Q: What does ML-r2SCAN+rVV10 shifted to the HSE06 gap give for MnSb2Te4 (space group C2/m)?
A: The real part of the complex refractive index at 589 nm is 5.4.